BiScSe3 (1 0 -1) in P2_1/m, monoclinic by ML-r²SCAN → ionisation energy 5.67 eV
Bi3In3W2S13 (0001) in P312, trigonal by ML-r²SCAN+rVV10 → ionisation energy 5.36 eV
Tl2Pb3ThTe6 in C2/m, (001) surface by ML-r²SCAN+rVV10 → ionisation energy 4.58 eV
Si3S7 (01-11) in P-3m1, trigonal by ML-r²SCAN+rVV10 → ionisation energy 6.12 eV
Mg3Si9MoO24 (1 0 0) in P2_1/m, monoclinic by ML-r²SCAN → ionisation energy 6.89 eV
GaCN2 (01-12) in R-3m, rhombohedral by ML-r²SCAN → ionisation energy 5.36 eV
Zr3TiGe4O12 in Pm, (001) surface by ML-r²SCAN → ionisation energy 6.22 eV
Na2AgIn2AlTe6 in C2, (22-1) surface by ML-r²SCAN → ionisation energy 5.27 eV
LaMoO4Br (1 0 0) in P-1, triclinic by ML-r²SCAN → ionisation energy 7.78 eV
C4A3 (0 1 0) in Amm2, orthorhombic by ML-r²SCAN → ionisation energy 5.30 eV
InBiO3 (0001) in P6_322, hexagonal by ML-r²SCAN → ionisation energy 4.89 eV
TlInGaAt3 in P21/m, (010) surface by ML-r²SCAN+rVV10 → ionisation energy 4.85 eV
Li2ZnGeS4 (1 0 3) in I-4, tetragonal by ML-r²SCAN → ionisation energy 6.14 eV
MgZn4InAlO8 (10-11) in R3m, rhombohedral by ML-r²SCAN → ionisation energy 5.74 eV
Sr2CrTaO6 (1 0 0) in P2_1/c, monoclinic by ML-r²SCAN → ionisation energy 4.86 eV
In3AlP4 (0 0 1) in I-42m, tetragonal by ML-r²SCAN+rVV10 → ionisation energy 5.20 eV
Na6PtGa4S10 (0 1 -1) in P-1, triclinic by ML-r²SCAN → ionisation energy 4.61 eV
LaGaTiO5 (0 1 1) in P1, triclinic by ML-r²SCAN → ionisation energy 6.27 eV
Sn4ZnTe5 (1 0 0) in Pnma, orthorhombic by ML-r²SCAN+rVV10 → ionisation energy 4.53 eV
CdSnAsP in Cc, (010) surface by ML-r²SCAN → ionisation energy 5.32 eV
InGaAlSb3 in Imm2, (015) surface by ML-r²SCAN+rVV10 → ionisation energy 4.86 eV
ZnAlPS in Cc, (010) surface by ML-r²SCAN → ionisation energy 6.02 eV
rhombohedral gallium(III) fluoride (01-12) by ML-r²SCAN → ionisation energy 10.13 eV
hafnium(IV) oxide (0 1 0) in Cmcm, orthorhombic by ML-r²SCAN → ionisation energy 7.93 eV
MgZn3TeS3 (0 1 1) in Pmn2_1, orthorhombic by ML-r²SCAN+rVV10 → ionisation energy 6.17 eV
Hg2O(NO3)2 (1 0 0) in Pa-3, cubic by ML-r²SCAN → ionisation energy 7.24 eV
Mg12CdZn23O36 in Cm, (021) surface by ML-r²SCAN → ionisation energy 5.69 eV
phosphorus(III) oxide (0 1 0) in Cc, monoclinic by ML-r²SCAN+rVV10 → ionisation energy 6.23 eV
Ba6CdZr(BO3)6 (3-2-12) in R-3, rhombohedral by ML-r²SCAN → ionisation energy 5.10 eV
KAcCuO3 in C2/m, (104) surface by ML-r²SCAN → ionisation energy 3.70 eV
Be2Sr2Te3Se (1 0 1) in C2, monoclinic by ML-r²SCAN → ionisation energy 5.00 eV
NaLi2VS4 (1 0 0) in I-42m, tetragonal by ML-r²SCAN → ionisation energy 6.48 eV